# A fitted model's guesses for real and hypothetical materials

ML-r2SCANh gives Li9TaNb2Se4S8 in P2/c a predicted least direct gap of 1.82 eV.
ML-r2SCAN+rVV10 gives K(110) on Li3PO4(010) (lithiophosphate structure) (remark: this method failed a lab check) a work of adhesion (at most twice the metal's surface energy) of 0.189 J/m².
ML-DFT-r2SCAN gives InZn39Al11Mg8 in Cm a sunlight absorbed by an opaque piece of 19.3 %.
ML-DFT-HSE06 gives K2Cu3BiO5 in P-1 a predicted band gap with spin-orbit coupling of 2.22 eV.